Estimated by a model fitted to DFT

Formula  Theory  W_sep [J/m^2]
NdCd (111) on a ScB12 (111) substrate  ML-predicted r2SCAN+rVV10  4.1